All results below come from a machine-learned surrogate that estimates what the named method would give; none is a calculation or measurement. Some random noise has been added.

For the E_b (positive means attraction) for neutral pair from neutral constituents for Sb substituting for Sc paired with a Cl interstitial defect in C-type scandium oxide, the estimated DFT-HSE06 value is 4.6 eV.
Within the estimated DFT-r2SCAN approximation, the interfacial dopant segregation energy for Mn at an interstitial site at the junction of TiAl and SiGe (110) (remark: an idealized interface) takes the value -2.2 eV.
The E_bind (energy cost of separating the pair) for neutral defects for Sb on Si's site next to interstitial Mo in diamond cubic Si (Fd-3m), according to estimated DFT-HSE06, is about 0.2 eV.
Our estimated DFT-r2SCAN estimate of the bulk-to-interface segregation energy for an extra Cl atom between lattice sites in the interfacial region of PtGe/Si (001) (remark: an idealized interface) is -1.43 eV.
Q: What is the estimated r²SCAN+rVV10 relaxed separation work for Ag (001)/TiC (001) with Cr at an areal density of 2.7 nm^-2 between film and substrate (remark: this method has passed no lab check, and failed one on pairs that react)? A: about 1.6 J m⁻².
The estimated DFT-r2SCAN prediction for the relaxed adhesion energy (work per area to split the interface, minimized over which surface keeps the impurity) of a film of Ag (001) on HfC (001) with 1.15 ML of S at the interface (remark: not checked against measurements) is 0.75 J m⁻².
With exchange and correlation described by estimated DFT-HSE06, the interstitial trapping energy for the Ta_i defect added to the vacancy-dopant cluster Be4V in Si-I (remark: all defects neutral) is 2.7 eV.
Based on estimated DFT-HSE06, the binding energy (> 0 is attractive) for neutral defects for the hafnium interstitial complexed with a palladium substitutional on silicon in zinc-blende Si₀.₅Ge₀.₅ (an ordered alloy) is estimated at 1.8 eV.
If estimated DFT-r2SCAN is used for interstitial Mo where Ca5Ge3 meets Si (110) (remark: an idealized interface), the resulting segregation energy per dopant atom is -1.4 eV.
We report the estimated DFT-HSE06 pairing energy (neutral pair from neutral constituents, isolated defects minus complex) for Cu on Ge's site next to interstitial Hf in zinc-blende SiGe (F-43m, an ordered alloy) as 2.4 eV.
In the case of Ir (111) on tetragonal zirconia-structured HfO2 (101) with Cl at a dose of 6.7e14 cm^-2 trapped beneath the film (remark: this method failed a lab check: a work of adhesion's change between two substrates), the relaxed work of adhesion from estimated r²SCAN+rVV10 is about 0.5 J m⁻².
